Learned estimates of DFT results (not first-principles results)

When Ta5Nb10I2Br4 [I4/mmm] is calculated with ML-rev-vdW-DF2, the density is 9 g/cm^3.
When rhombohedral GaAg3La4 [No. 166] is calculated with ML-DFT (r2SCAN), the imaginary part of the dielectric constant due to interband transitions at 1.5 eV is 20.
We ran ML-r2SCAN+rVV10 on orthorhombic cesium tetrathioantimonate [No. 36] and found that its elastic modulus c12 is 11 GPa.
When orthorhombic CaInO4B [No. 37] is calculated with ML-DFT (r2SCAN), the hydrostatic pressure coefficient of the energy gap is 45 meV/GPa.
When NbRh3Ge2 [P4/mmm] is calculated with ML-DFT (r2SCAN), the universal anisotropy factor A_U is 0.3.
When orthorhombic MnSr2As2 [No. 72] is calculated with ML-r2SCAN+rVV10, the vibrational free energy F_vib at T = 200 K is -4 meV/atom.
We ran ML-DFT (r2SCAN) on tetragonal Sn2Ag4Ca [No. 123] and found that its bulk modulus under hydrostatic loading is 64 GPa.
When orthorhombic Ca5MnPtBa [No. 44] is calculated with ML-DFT (r2SCAN), the SOC-corrected formation energy is -0.2 eV atom⁻¹.
When melilite-type MnBa2Si2O7 (at T = 300 K) is calculated with ML-r2SCAN+U, the median heat-carrier MFP is 45 nm.
We ran ML-DFT (r2SCAN) on hexagonal SrNbHfP [No. 187] and found that its reflectivity for light of wavelength 650 nm is 48 %.
We ran ML-DFT (r2SCAN) on rhombohedral W4Ti2Sc2Zr3Hf3 [No. 166] and found that its worst-axis resistivity scaling figure of merit ρ_0 × λ is 20 ×10⁻¹⁶ Ω m².
When orthorhombic Ga5AgRh6 [No. 65] is calculated with ML-DFT (r2SCAN), the imaginary part of the dielectric constant due to interband transitions at 5 eV is 5.4.
We ran ML-r2SCAN shifted to the HSE06 gap on YCd5Te4Se2Cl [Pnma] and found that its Δn(λ → ∞) is 0.07.
We ran ML-DFT (r2SCAN) on tetragonal MoPd7Te2 [No. 139] and found that its α_s (opaque sample) is 39 %.
When tetragonal Rh4Mg4Ba5 [No. 87] is calculated with ML-DFT (r2SCAN), the reflectivity at the dip is 51 %.
When hexagonal GaCr24Al3Se8 [No. 189] is calculated with ML-DFT (r2SCAN), the elastic modulus c13 is 23 GPa.
We ran ML-DFT (r2SCAN) on tetragonal AgMgSc [No. 107] and found that its volume-specific absorption cross-section σ_abs/V of a small sphere in H₂O (400–700 nm) is 25 μm²/μm³.
When monoclinic C2H10N2O12Se4Mg3 [No. 15] is calculated with ML-r2SCAN+rVV10, the Debye characteristic temperature from the first moment of the phonon spectrum is 1579 K.
When cubic LiMn6O8 [No. 225] is calculated with ML-DFT (r2SCAN), the Debye temperature T_D is 552 K.
When the α-W(100)/SrMg2As2(0001) interface, fit 3 is calculated with ML-r2SCAN+rVV10, the shortest interatomic distance across the interface is 2.7 Å.
When orthorhombic Tl5Br4Cl [No. 71] is calculated with ML-r2SCAN shifted to the HSE06 gap+SOC, the V_d is 10.
When tetragonal Al5CdHf4 [No. 83] is calculated with ML-DFT (r2SCAN), the real dielectric function ε_1(633 nm) is 2.
We ran ML-DFT-PBEsol on tetragonal SnAuNiCa [No. 82] and found that its density is 8.8 g/cm^3.
When rhombohedral Pt3Sr2O8 [No. 166] is calculated with ML-r2SCAN shifted to the HSE06 gap, the optical anisotropy Δn (589 nm) is 0.24.
When hexagonal Bi2NiNb2Se7 [No. 187] is calculated with ML-r2SCAN+rVV10, the cohesive energy of the solid is 4.2 eV atom⁻¹.
When Gd_Te in trigonal Gd2TeS2 [No. 164] (optimal growth conditions for forming the defect) is calculated with ML-r2SCAN+rVV10 with HSE06 band edges (remark: further charges may be stable), the defect formation energy ΔH_D,q (q = 0, E_F = E_V) is 2.9 eV.
We ran ML-DFT (r2SCAN) on tetragonal Rh3Pt2RuZr5 [No. 107] and found that its elastic modulus c66 is 64 GPa.
We ran ML-r2SCAN+U on orthorhombic VCuNaO4 [No. 62] and found that its bulk modulus under hydrostatic loading is 74 GPa.
We ran ML-DFT (r2SCAN) on Hf4ScMn [P4/mmm] and found that its reflectivity for light of wavelength 450 nm is 49 %.
We ran ML-r2SCAN+rVV10 on CsRb3Cd3VCl12 [R-3] and found that its energy by which FM order is favored over the best competing order is 0 meV per magnetic atom.
When tetragonal Bi4ZnBa4 [No. 137] is calculated with ML-DFT (r2SCAN), the universal anisotropy factor A_U is 0.6.
When monoclinic Sc6TeS5 [No. 12] is calculated with ML-DFT (r2SCAN), the D(E_F) is 0.46 per eV per atom.